Fd-3m Gd2Sn2O7(110) on R-3 Y6WO12(10-11) by ML-r2SCAN+rVV10 (remark: this method failed a lab check) → interfacial work of separation 1.94 J/m2
(100) cubic VRuRhGa surface (F-43m) by ML-RPBE → DFT-RPBE OH adsorption energy -0.95 eV
a-ZrO2/AuPd interface by ML-DFT-r2SCAN (remark: a learned potential made the glass) → W_sep (unrelaxed) 0.85 J/m2
hexagonal Sr3Ta6Si4O26 (P-62m), F substituting for O (F(O)) by ML-DFT-HSE06 (remark: further charges may be stable) → (+/0) CTL above the VBM 4.75 eV
CuTe (001) [Pmmn] on MgPSe3 (0001) [R-3] by ML-r2SCAN+rVV10 (remark: this method failed a lab check) → interfacial work of separation 0.25 J/m2
rhombohedral AsSeI (R3m) by ML-HSE06+D3 → high-frequency dielectric constant 13.7
KErS2 (0001) [R-3m]/MoSe2 (0001) [P63/mmc] stack by ML-r2SCAN+rVV10 with HSE06 band edges (remark: 4f levels left out) → hole barrier from the film into the substrate 0.86 eV
La5Bi3 (P63/mcm) by ML-r2SCAN+rVV10 → bulk modulus B0 53 GPa
(SiO2)0.48(WO3)0.31(TiO2)0.21 glass by ML-r2SCAN with HSE06's shift (remark: a learned potential made the glass; this method failed a lab check) → estimated Eg (Tauc) 4.34 eV
V2Ga4O11 (P-1) by ML-r2SCAN+U and HSE06 → static dielectric constant 12.1
two-layer RbCTeO3F3 by ML-r2SCAN+rVV10 (remark: this method failed a lab check) → work of adhesion 0.239 J/m2
MgPd2P (Cmcm), (101) surface by ML-RPBE → RPBE-calculated oxygen adsorption energy ΔE_O* 0.05 eV